The numbers that follow are not calculations or measurements: all are machine-learned estimates of what the specified method would give. Some random noise has been added.

For the Pd_i defect in the interfacial region of Nb2Se/Si(001) (remark: an idealized interface), ML-predicted r2SCAN gives the segregation energy (best interface site versus semiconductor bulk, negative values favour pile-up) as about -0.9 eV.
As for a layer of Ga(010) on a substrate of rock salt-type NaF(001) with O at 7.7 atoms per nm² sandwiched between them (remark: this method failed a lab check: a work of adhesion's change between two substrates), the relaxed film-substrate work of separation with ML-predicted r2SCAN+rVV10 comes out at 0.6 J/m2.
Q: What is the ML-predicted HSE06 pairing energy (isolated neutral defects minus neutral pair, positive if bound) for a vacant O site and interstitial W side by side in Ga2O3? A: about 2.30 eV.
Based on ML-predicted r2SCAN, the work of separation after relaxation for B-ended ZrB2(0001) (aluminium diboride structure) coated with Ru(0001), with 7.7 Ti atoms per square nanometre at the boundary (remark: not checked against measurements) is estimated at 3.93 J/m².
If you need the neutral-pair binding energy for an extra Sc atom between lattice sites and C at a site normally held by As side by side in BAs (F-43m), ML-predicted HSE06 gives about 1.7 eV.
For an interstitial Mn atom and La on the Si sublattice on neighbouring sites in 3C-SiC (remark: all defects neutral), ML-predicted HSE06 gives the pairwise binding energy as 2.45 eV.
The short answer is that the ML-predicted HSE06 binding energy (cost of moving the two defects far apart, all species neutral) for substitutional Mg on the Zr site and an extra Ru atom between lattice sites side by side in ZrSiO4 is 6.6 eV.
We consider substitutional Cd on the La site adjacent to the N-on-O substitution in rhombohedral LaAlO3, for which the ML-predicted HSE06 defect-pair binding energy (all species neutral, positive for attraction) is about 0.51 eV.
For the bulk-to-interface transfer energy (dopant energy at the best interface site minus that in the semiconductor) for one Ta atom in an interstitial position at the Si(110) face beneath a layer of YIn3 (relaxed from COD 1539399) (remark: an idealized interface), the ML-predicted r2SCAN value is -1.89 eV.
Note on the Fe adatom immediately neighbouring a single Ru atom replacing W in monolayer WSe2: pair binding energy (energy of the isolated neutral defects minus that of the neutral pair) with ML-predicted HSE06 is about 2.5 eV.
In ML-predicted HSE06, the pairwise binding energy associated with C substituting for Si paired with Fe on the Zr sublattice at nearest-neighbour distance in ZrSiO4 (I41/amd) (remark: all defects neutral) is 1.3 eV.
The ML-predicted r2SCAN data give the segregation energy (final minus initial energy as the dopant leaves the semiconductor interior for the best interface site) for a single Na interstitial at the interface that Si(001) forms with Er (remark: an idealized interface) as about -1.3 eV.
Density functional theory with ML-predicted r2SCAN puts the interface segregation energy (lowest-energy interface site minus semiconductor bulk site) for the Be-on-Si substitution sitting between the HfC film and the SiGe(001) surface (remark: an idealized interface) at about -1.1 eV.
For an interface holding an amount of B equivalent to 1/3 ML between Nb(110) and Ru-ended RuSi(111) (caesium chloride structure) (remark: this method has passed no lab check, and failed one on pairs that react), we find the ML-predicted r2SCAN+rVV10 relaxed work of separation (impurity left on the energetically preferred surface) to be 4.9 J/m².
The entry for the complex formed when an extra F atom between lattice sites joins the TeV complex in silicon (remark: all defects neutral) records the ML-predicted HSE06 stepwise interstitial binding energy as about 2.6 eV.
The ML-predicted r2SCAN+rVV10 number for the interfacial work of separation of Au(111) bonded to MnP-type PdSi(111) with 6.0e14 atoms/cm² of Cl in between (remark: this method has passed no lab check, and failed one on pairs that react) is 0.5 J/m².
